Neither calculated nor measured, every value below is a machine-learned model's estimate of what the named method would find. Some random noise has been added.

The short answer is that the ML-estimated DFT-HSE06 pair binding energy (positive = bound) for neutral pair from neutral constituents for the Pd-F pair (Pdᵢ–F_N) in h-BN (P6₃/mmc) is 4.6 eV.
The defect binding energy (pair and separate parts all uncharged, positive means bound) for a defect pair in single-layer WS2 with an added Fe atom on top of the layer next to the Fe adatom, according to ML-estimated DFT-HSE06, is 1.69 eV.
In the ML-estimated DFT-HSE06 description of Zr on Sc's site next to interstitial F in cubic Sc2O3 (Ia-3), the binding energy Eb for neutral pair from neutral constituents (positive means attraction) is 5.0 eV.
Note on the F_{i}-Te_{As} associate in aluminum arsenide: binding energy of the complex (neutral defects, energy released on pairing) with ML-estimated DFT-HSE06 is 2.1 eV.
For Co substituting for Si next to an interstitial vanadium atom in zinc-blende silicon carbide, the ML-estimated DFT-HSE06 binding energy (positive if they attract) (between neutral defects) is about 3.5 eV.
